Machine-learning estimates (not calculations).

| compound | method | d<sub>min</sub> (film–substrate) [angstrom] |
|---|---|---|
| Pm-3m PdCu<sub>3</sub> (100) on top of P4mm BaTiO<sub>3</sub> (110), coincidence cell 2 | ML-r²SCAN+rVV10 | 1.95 |